Estimated by a model fitted to DFT

monoclinic HfO2, Be on Hf's site next to Sr on Hf's site; ML-HSE06 (remark: shallow levels aren't counted); ε(-1/-2) above the valence band maximum 1.36 eV